A fitted model's guesses for materials that may not exist (not simulated directly).

[ML-r2SCAN] monoclinic NaLi₃IrPdO₆ (P2₁): separation of the two highest valence bands in the VBM spin channel = 0.052 eV
[ML-r2SCAN] CaYPd2In4 (Amm2): CIELAB lightness = 78.4
[ML-r2SCAN] monoclinic Bi₄Nb₂O₁₁ (P2/c): formation enthalpy with spin-orbit coupling = -1.90 eV per atom
[ML-r2SCAN] Ba2Sr4Zr6Pt3 (C2/m): interband contribution to ε2 at 1.5 eV = 19.4